Estimates from a network trained on simulations for real and hypothetical materials (not simulated directly)

According to ML-r2SCAN, Ti₃Cu₁₈Sn₂P₂W₃S₃₀ [P-1] has a vibrational free energy (298 K) of -7 meV/atom.
At the ML-r²SCAN+U level, NiBa₃Ge₂O₈ [P-1] shows a vibrational free energy (298 K) of 19 meV/atom.
At the ML-r2SCAN level, Mg₂SmLa₇Se₁₂O₂ [P6₃mc] shows a vibrational free energy (298 K) of -36 meV/atom.
According to ML-r2SCAN, Ca6Sr7F26 [Immm] has a vibrational free energy (298 K) of 6 meV/atom.